Estimated by a model fitted to DFT

diamond-cubic carbon, Ag diffusing interstitially, q = +1 by ML-estimated r²SCAN → migration barrier 2.33 eV
rhombohedral lanthanum aluminate, S diffusing interstitially, q = +2 by ML-estimated HSE → migration barrier 1.71 eV
tetragonal zirconia, Cr diffusing interstitially, q = +2 by estimated HSE → migration barrier 2.31 eV
θ-alumina, vacancy-assisted diffusion of substitutional Mn on Al sites, q = +1 by estimated r²SCAN → migration barrier 3.02 eV
β-gallium oxide, Bi diffusing interstitially, q = +5 by surrogate r²SCAN → migration barrier 1.85 eV
zircon-type ZrSiO4, Br diffusing interstitially, q = -1 by ML-predicted r²SCAN → migration barrier 0.15 eV
zincblende cadmium telluride, Sn diffusing interstitially, q = 0 by ML-predicted HSE → migration barrier 0.63 eV
zincblende boron arsenide, Sb diffusing interstitially, q = +3 by surrogate r²SCAN → migration barrier 2.6 eV
bixbyite indium oxide, vacancy-assisted diffusion of substitutional W on In sites, q = -2 by ML-HSE → migration barrier 3.11 eV
BeO (P63mc), B migration by the interstitial mechanism, wurtzite, charge +1 by ML-HSE → migration barrier 1.11 eV
zincblende aluminum arsenide, Ga diffusing interstitially, q = +1 by ML-estimated r²SCAN → migration barrier 1.21 eV
monoclinic hafnium oxide, Co diffusing interstitially, q = +3 by estimated r²SCAN → migration barrier 3.67 eV
orthorhombic disilicon dinitride oxide, C diffusing interstitially, q = -2 by ML-predicted HSE → migration barrier 2.21 eV